Surrogate-model predictions

formula; space group; case; method; remark; result
monoclinic hafnia; -; defect pair of substitutional P on the Hf site and substitutional Sc on the Hf site (P_Hf–Sc_Hf); surrogate DFT-HSE06; shallow levels aren't counted; (0/+) donor level above the valence band 0.59 eV
cubic scandia; -; defect pair of substitutional C on the O site and substitutional N on the O site (C_O–N_O); ML-predicted DFT-HSE06; shallow levels aren't counted; (2+/3+) triple donor level above the valence band 3.21 eV
zincite (zinc(II) oxide); -; defect pair of substitutional Sn on the Zn site and interstitial vanadium; ML-estimated DFT-HSE06; shallow levels aren't counted; (3+/4+) transition level above the valence band 1.22 eV
bromellite (beryllia); -; defect pair of substitutional Y on the Be site and interstitial Li (Y_Be–Liᵢ); surrogate DFT-HSE06; shallow levels aren't counted; (0/2+) transition level above the valence band 6.68 eV
α-aluminum oxide; R3̄c, no. 167; defect pair of substitutional Sn on the Al site and substitutional Sr on the Al site (Sn_Al–Sr_Al); surrogate DFT-HSE06; shallow levels aren't counted; (0/+) donor level above the valence band 0.82 eV
wurtzite aluminum nitride; -; defect pair of substitutional Be on the Al site and substitutional I on the N site (Be_Al–I_N); ML-DFT-HSE06; shallow levels aren't counted; (-/+) transition level above the valence band 4.95 eV
monoclinic ordered Hf₀.₅Zr₀.₅O₂; Pc, no. 7; defect pair of substitutional Ti on the Hf site and substitutional W on the Hf site (Ti_Hf–W_Hf), an ordered alloy; ML-DFT-HSE06; shallow levels aren't counted; (2-/-) double acceptor level above the valence band 4.8 eV
alpha-quartz silicon dioxide; -; defect pair of substitutional Cd on the Si site and interstitial N (Cd_Si–Nᵢ); surrogate DFT-HSE06; shallow levels aren't counted; (+/2+) double donor level above the valence band 0.43 eV
zinc-blende SiGe; F-43m; Na on Si's site next to interstitial H, an ordered alloy; ML-estimated DFT-HSE06; shallow levels aren't counted; (-/0) acceptor level above the valence band 0.47 eV
hexagonal lanthana; -; defect pair of substitutional Ca on the La site and substitutional In on the La site (Ca_La–In_La); ML-predicted DFT-HSE06; shallow levels aren't counted; (-/0) acceptor level above the valence band 0.77 eV
diamond cubic Si; Fd-3m; Mn on Si's site next to Sb on Si's site; ML-estimated DFT-HSE06; shallow levels aren't counted; (+/2+) double donor level above the valence band 0.08 eV
4H-silicon carbide; P6₃mc, no. 186; defect pair of interstitial Co and interstitial O (Coᵢ–Oᵢ); ML-estimated DFT-HSE06; shallow levels aren't counted; (+/2+) double donor level above the valence band 0.64 eV